# Surrogate-model predictions for real and hypothetical materials (not calculations)

crystal & space group & theory & elastic modulus c12 [GPa] \\
\hline
Ag2Sn2Sr & I4/mmm & ML-r2SCAN & 26 \\
Ca3Pd2Sr3Zn & P-62m & ML-r2SCAN & 22 \\
C6Fe4La3Sc & C2/m & ML-r2SCAN & 62 \\
SrLa3Zn3Ge & Pnnn & ML-r2SCAN & 29 \\
FeGePd5 & P4/mmm & ML-r2SCAN & 145 \\
C4Sc4Ti & C2/m & ML-r2SCAN & 70 \\
AgAl2AuSe4 & I-4 & ML-r2SCAN+rVV10 and r2SCAN & 58 \\
Al2SnZr & P4/mmm & ML-r2SCAN & 76 \\
Ir2La2Zn & Immm & ML-r2SCAN & 93 \\
BaFe4Pd5 & P4/mmm & ML-r2SCAN & 81 \\
Mg2STe & R3m & ML-r2SCAN+rVV10 & 36 \\
AlAs3In2Se9Te3 & I-42d & ML-r2SCAN+rVV10 & 14 \\
CrSn2Zr6 & P-62m & ML-r2SCAN & 73 \\
Cs2Cd2RhI5Br4 & Cc & ML-r2SCAN+rVV10 & 11 \\
Co3Pt & Pmm2 & ML-r2SCAN & 163 \\
SrV3S8 & P-6m2 & ML-r2SCAN+rVV10 & 38 \\
Ag3Pt7Ga2 & R-3m & ML-r2SCAN & 149 \\
Mo3GeSi5 & P-4m2 & ML-r2SCAN & 105 \\
C2SeV4 & Cmcm & ML-r2SCAN & 141 \\
Cu4Fe3Ge7Sr3Tm & R3m & ML-r2SCAN & 52 \\
Al3Ba2Pd4RhSi & P23 & ML-r2SCAN & 70 \\
In4MoNb3 & P4/mmm & ML-r2SCAN & 91 \\
GaMgSi2 & P4/mmm & ML-r2SCAN & 66 \\
PoVY4 & C2/m & ML-r2SCAN & 34 \\
Pu5S3Te3 & I41/amd & ML-r2SCAN+rVV10 & 36 \\
Cs3HfSe7Sn & P-1 & ML-r2SCAN+rVV10 & 12 \\
Sc4GaO2S & P2/m & ML-r2SCAN & 69 \\
Hf2O12ScSr6 & Pnma & ML-r2SCAN & 72 \\
Ba2HfSe4 & I4/mmm & ML-r2SCAN+rVV10 & 23 \\
Fe4SbZn & P4/mmm & ML-r2SCAN & 98 \\
CdSe3Th & Cmcm & ML-r2SCAN & 46 \\
Au2SnSr2 & Immm & ML-r2SCAN & 41 \\